interface of AlGaN (Al fraction 0.25) with In0.125Al0.5625Ga0.3125N, coherently strained to (0001)-oriented GaN by ML-HSE06 + SOC (remark: this method failed a lab check) => conduction band offset Ec(In0.125Al0.5625Ga0.3125N) − Ec(Al0.25Ga0.75N) -0.04 eV
interface of InAsSb (Sb fraction 0.125) with GaAsP (P fraction 0.3125), coherently strained to (110)-oriented P by ML-HSE06 + SOC (remark: this method failed a lab check) => conduction band offset Ec(GaAs0.6875P0.3125) − Ec(InAs0.875Sb0.125) 0.93 eV
interface of InAsP (P fraction 0.4375) with In0.125Al0.75Ga0.125Sb, coherently strained to (001)-oriented AlSb by ML-HSE06 + SOC (remark: this method failed a lab check) => conduction band offset Ec(In0.125Al0.75Ga0.125Sb) − Ec(InAs0.5625P0.4375) 1.28 eV
In0.5Ga0.5As0.9375Sb0.0625/In0.1875Al0.8125As0.6875Sb0.3125 on InP(001) by ML-HSE06 + SOC (remark: this method failed a lab check) => conduction band offset Ec(In0.1875Al0.8125As0.6875Sb0.3125) − Ec(In0.5Ga0.5As0.9375Sb0.0625) 0.94 eV
interface of ZnCdSe (Zn fraction 0.1875) with InAlSb (In fraction 0.25), coherently strained to (001)-oriented GaAs by ML-HSE06 + SOC (remark: this method failed a lab check) => conduction band offset Ec(In0.25Al0.75Sb) − Ec(Zn0.1875Cd0.8125Se) 0.57 eV
Ge/Al0.0625Ga0.9375As0.25P0.75 on GaAs(110) by ML-HSE06 + SOC (remark: this method failed a lab check) => conduction band offset Ec(Al0.0625Ga0.9375As0.25P0.75) − Ec(Ge) 0.19 eV
interface of InAlP (In fraction 0.125) with AlAsP (P fraction 0.375), coherently strained to (001)-oriented GaAs by ML-HSE06 + SOC (remark: this method failed a lab check) => conduction band offset Ec(AlAs0.625P0.375) − Ec(In0.125Al0.875P) 0.14 eV
interface of GeSn (Sn fraction 0.125) with SiGe (Ge fraction 0.625), coherently strained to (110)-oriented Si by ML-HSE06 + SOC (remark: this method failed a lab check) => conduction band offset Ec(Si0.375Ge0.625) − Ec(Ge0.875Sn0.125) 0.24 eV
interface of In0.8125Ga0.1875As0.875Sb0.125 with In0.625Al0.375P0.6875Sb0.3125, coherently strained to (001)-oriented InP by ML-HSE06 + SOC (remark: this method failed a lab check) => conduction band offset Ec(In0.625Al0.375P0.6875Sb0.3125) − Ec(In0.8125Ga0.1875As0.875Sb0.125) 0.88 eV
interface of InAlAs (In fraction 0.1875) with In0.9375Ga0.0625As0.3125P0.6875, coherently strained to (001)-oriented In0.25Al0.75As by ML-HSE06 + SOC (remark: this method failed a lab check) => conduction band offset Ec(In0.9375Ga0.0625As0.3125P0.6875) − Ec(In0.1875Al0.8125As) -0.63 eV
ZnS0.9375Se0.0625/Al0.5Ga0.5P on GaP(001) by ML-HSE06 + SOC (remark: this method failed a lab check) => conduction band offset Ec(Al0.5Ga0.5P) − Ec(ZnS0.9375Se0.0625) -0.20 eV
InSb/MgS0.375Te0.625 on GaSb(001) by ML-HSE06 + SOC (remark: this method failed a lab check) => conduction band offset Ec(MgS0.375Te0.625) − Ec(InSb) 0.85 eV
interface of AlGaAs (Al fraction 0.125) with In0.5625Al0.4375As0.125P0.875, coherently strained to (001)-oriented InP by ML-HSE06 + SOC (remark: this method failed a lab check) => conduction band offset Ec(In0.5625Al0.4375As0.125P0.875) − Ec(Al0.125Ga0.875As) 0.44 eV
interface of GaAs with Al0.5Ga0.5As0.75P0.25, coherently strained to (001)-oriented GaAs by ML-HSE06 + SOC (remark: this method failed a lab check) => conduction band offset Ec(Al0.5Ga0.5As0.75P0.25) − Ec(GaAs) 0.23 eV
interface of GaAsP (P fraction 0.5625) with Al0.6875Ga0.3125As0.9375P0.0625, coherently strained to (110)-oriented In0.019Ga0.981As by ML-HSE06 + SOC (remark: this method failed a lab check) => conduction band offset Ec(Al0.6875Ga0.3125As0.9375P0.0625) − Ec(GaAs0.4375P0.5625) 0.08 eV
Zn0.1875Cd0.8125Se0.5625Te0.4375/AlAs0.125Sb0.875 on InP(001) by ML-HSE06 + SOC (remark: this method failed a lab check) => conduction band offset Ec(AlAs0.125Sb0.875) − Ec(Zn0.1875Cd0.8125Se0.5625Te0.4375) 0.72 eV